Calculated results with some random noise added

theta-Al2O3, substitutional N on the O site and a single Si atom replacing Al on neighbouring sites by approximate HSE06 => ε(+2/+1) − E_V 0.55 eV
monoclinic ZrO2, vacant O site next to a V_O vacancy by approximate HSE06 => transition level for +4/+3 relative to the VBM 3.27 eV
zinc-blende GaAs, zinc substituting for gallium beside zinc in place of one gallium atom by approximate HSE06 => binding energy with the Fermi level at mid-gap -0.13 eV
cubic Sc2O3 (space group Ia-3), Mg on the Sc sublattice immediately neighbouring one Si atom in place of a host Sc atom by approximate HSE06 => location of ε(+1/0) above the valence band edge 1.36 eV
hexagonal GaN, B_Ga-F_i pair by approximate HSE06 (remark: B_Ga–F_i(+1) can rearrange into a lower defect; B_Ga–F_i can rearrange into a lower defect; the host may rearrange around B_Ga–F_i(+1); F_i can rearrange into a lower defect) => binding energy (positive if they attract) (B_Ga(0) + F_i(+1) → B_Ga–F_i(+1)) 1.23 eV
orthorhombic Si2N2O, Ru interstitial carrying total charge +1, unpaired electrons: 3 by approximate HSE06 => migration barrier (along [0 0 1]) 0.89 eV
HfZrO4 (space group Pc), one La atom in place of a host Hf atom paired with W on the Hf sublattice at nearest-neighbour distance, an ordered alloy by approximate HSE06 => pair binding energy (La_Hf(0) + W_Hf(+2) → La_Hf–W_Hf(+2)) 0.19 eV
germanium, In on interstitial sites in the +1 charge state by approximate r2SCAN => diffusion barrier (in all three dimensions) 1.38 eV
monoclinic HfO2, complex of substitutional silicon on the hafnium sublattice and tungsten replacing a hafnium atom by approximate HSE06 => transition level for -1/-2 relative to the VBM 4.78 eV
bixbyite In2O3, Mo on In's site next to Sn on In's site by approximate HSE06 => binding energy (positive if they attract) (Mo_In(+3) + Sn_In(+1) → Mo_In–Sn_In(+4)) -0.66 eV
YOF (space group R-3m), P on interstitial sites in the -1 charge state, rhombohedral by approximate r2SCAN => migration barrier (in all three dimensions) 1.15 eV
silicon, Ge_Si substitution next to Se at a Si site by approximate HSE06 => binding energy of the +2 complex 0.23 eV
cubic BAs, nearest-neighbor pair of a V_B vacancy and substitutional C on the As sublattice by approximate HSE06 => 0/-1 thermodynamic level (from VBM) 0.99 eV
β-Ga2O3, Li on Ga's site next to interstitial Li by approximate HSE06 (remark: the host may rearrange around Li_Ga–Li_i(+2)) => fixed-charge binding energy (q = +2) 0.22 eV
wurtzite AlN, complex of beryllium substituting for aluminum and a vacancy on the nitrogen site by approximate HSE06 => E(+1/0) − E_VBM 1.94 eV
cubic BN, S on N's site next to a vacancy of B by approximate HSE06 (remark: S_N–v_B(0) has rearranged away from the named sites) => fixed-charge binding energy (q = 0) 3.91 eV
α-quartz SiO2, O vacancy beside S at an O site by approximate HSE06 => binding energy at E_F = mid-gap 0.34 eV
2H-MoS2 (space group P63/mmc), vacancy left by a missing S atom directly beside Nb occupying one Mo site by approximate HSE06 => -1/-2 charge-state transition energy above the VBM 1.18 eV
4H-SiC, F_C-O_i complex by approximate HSE06 => binding energy of the neutral pair 5.16 eV
HfSiO4, +3 state of interstitial Al atoms, zircon-type by approximate HSE06 => hopping barrier for long-range diffusion (along [0 0 1]) 0.35 eV
rutile GeO2, Al on the Ge site paired with Si substituting for Ge by approximate HSE06 => binding energy in the neutral charge state -0.14 eV
zincite (ZnO), one Ag atom in place of a host Zn atom immediately neighbouring Al occupying one Zn site by approximate HSE06 => ε(+1/0) above the valence band maximum 0.51 eV
tetragonal rutile SnO2, nearest-neighbour configuration of a vacancy on the Sn sublattice and a single Sb atom replacing Sn by approximate HSE06 (remark: Sb_Sn–v_Sn(+1) can rearrange into a lower defect; the host may rearrange around Sb_Sn–v_Sn(+1); the host may rearrange around Sb_Sn–v_Sn(0); Sb_Sn–v_Sn can rearrange into a lower defect) => ε(+1/0) − E_V 1.91 eV
zinc-blende ZnSe, In_Zn-V_Se complex by approximate HSE06 => pair binding energy at total charge -1 2.4 eV